Calculated results with some random noise added

Q: What does approximate DFT-HSE06 give for Cd on Ga's site next to N on P's site in zinc-blende GaP (space group F-43m)?
A: The complex binding energy for neutral defects (isolated defects minus complex) is 0.56 eV.